Learned estimates of DFT results for possibly hypothetical materials (not first-principles results).

With ML-r²SCAN, we obtain for Ta<sub>2</sub>Si/diamond(111) an interface energy of 3.6 J/m². Calculations on the (100) face of Fe<sub>2</sub>TeAs (P2<sub>1</sub>/c) with ML-r²SCAN yield a WF of 4.7 eV. With ML-HSE, we obtain for ordered Na<sub>0.5</sub>Li<sub>2.5</sub>NbSi<sub>4</sub>O<sub>12</sub> (P1) a predicted energy gap of 5.5 eV. With ML-HSE, we obtain for La<sub>3</sub>MoN<sub>5</sub> (I4/mcm) a predicted energy gap of 1.6 eV. Calculations on the (11-20) face of ordered MgTe<sub>0.25</sub>Se<sub>0.75</sub> (R3m) with ML-r²SCAN+rVV10 yield a VBM depth below vacuum of 5.9 eV. With ML-r²SCAN, we obtain for Sc6CoSe2 (P-62m) an E<sub>f</sub> of -0.8 eV/atom. With ML-r²SCAN+rVV10, we obtain for Ca<sub>2</sub>Al<sub>3</sub>BiO<sub>9</sub> (I4/mmm) a predicted energy gap of 1.5 eV. Calculations on interstitial lithium diffusion in Li<sub>2</sub>MgSiS<sub>4</sub> (Pmn2<sub>1</sub>) (ion charge: 1, path: the easiest) with ML-r²SCAN on a learned potential's paths yield a migration energy ΔE<sub>m</sub> of 0.4 eV.